Within ML-r2SCAN with HSE06 band edges, a NbCrN/GaN(0001) Schottky junction (remark: this method failed a lab check) is found to have a φBn of 0.71 eV.